Machine-learning estimates, not calculations

Crystal, Method, Remark, Ideal work of separation [J/m^2]
Fm-3m Ac(111) on R3m BaTiO3(11-20), estimated r2SCAN+rVV10, this method failed a lab check: work of separation, 1.6
YF₃(010)/FeSi(110), estimated r2SCAN+rVV10, -, 0.4
Na₂S(111)/orthorhombic perovskite BaTiO₃(010), estimated r2SCAN+rVV10, -, 0.5
Pt₂B(10-10)/ZrCl₂(0001), estimated r2SCAN+rVV10, this method failed a lab check: work of separation, 0.4
ScCl₃(0001)/hexagonal MoTe₂(0001), estimated r2SCAN+rVV10, -, 0.2
VTc(110)/WP₂(010), estimated r2SCAN+rVV10, -, 3.2
AlN(10-10)/Ba₃Nb₂O₈(0001), estimated r2SCAN+rVV10, -, 1.8
CaAl₄O₇(100)/MgF₂(101), estimated r2SCAN+rVV10, -, 1